Machine-learning estimates, not calculations

crystal	functional	remark	result
R-3m AgScO2(0001) on Pm-3m KMgH3(110)	ML-estimated r²SCAN+rVV10	-	ideal work of separation (W$_{sep}$) 1.8 J m-2
Mo(100) on top of Pd$_{3}$Sn(110)	ML-estimated r²SCAN+rVV10	-	ideal work of separation (W$_{sep}$) 4.2 J m-2
HgIn(10$\bar{1}$4) on top of PbSe(100)	ML-estimated r²SCAN+rVV10	this method failed a lab check: work of separation	ideal work of separation (W$_{sep}$) 0.6 J m-2
MgB$_{2}$(10$\bar{1}$1) on top of Ba$_{3}$P$_{4}$(100)	ML-estimated r²SCAN+rVV10	this method failed a lab check: work of separation	ideal work of separation (W$_{sep}$) 1.3 J m-2
R-3c TeO3(01-12) on R-3m Ba2PCl(0001)	ML-estimated r²SCAN+rVV10	-	ideal work of separation (W$_{sep}$) 1.8 J m-2
hexagonal Co(0001) on top of hexagonal ZnS(0001)B	ML-estimated r²SCAN+rVV10	this method failed a lab check: work of separation	ideal work of separation (W$_{sep}$) 2.1 J m-2
TbMg(111) on top of Re(10$\bar{1}$0)	ML-estimated r²SCAN+rVV10	-	ideal work of separation (W$_{sep}$) 3.6 J m-2
I41md TaAs(103) on P6/mmm MgB2(10-10)	ML-estimated r²SCAN+rVV10	-	ideal work of separation (W$_{sep}$) 2.3 J m-2
LaTe(100) on top of Nb$_{5}$N$_{6}$(10$\bar{1}$0)	ML-estimated r²SCAN+rVV10	-	ideal work of separation (W$_{sep}$) 2.3 J m-2
Pt(111)/Si-ended Mo$_{3}$Si(110) (A15 structure)	ML-estimated r²SCAN+rVV10	this method has passed no lab check, and failed one on pairs that react	separation work 4.6 J m-2
Fd-3m LiGa(100) on Pm-3m PaIr3(110)	ML-estimated r²SCAN+rVV10	-	ideal work of separation (W$_{sep}$) 3.8 J m-2
Rh(001)/ReB$_{2}$(11$\bar{2}$0) (rhenium diboride structure)	ML-estimated r²SCAN+rVV10	this method has passed no lab check, and failed one on pairs that react	separation work 5.5 J m-2